- CsIn7S9 (Pmmn), S on In's site, in the growth that favours it most: ML-r2SCAN+rVV10 with HSE06 band edges (remark: further charges may be stable) defect formation energy with EF halfway between the VBM and CBM 2.1 eV
- CaFe2O4-type CaCo2O4, Fe replacing Co (Fe_Co), in the growth that favours it most: ML-r2SCAN with HSE06 band edges (remark: further charges may be stable) defect formation energy with EF halfway between the VBM and CBM 0.7 eV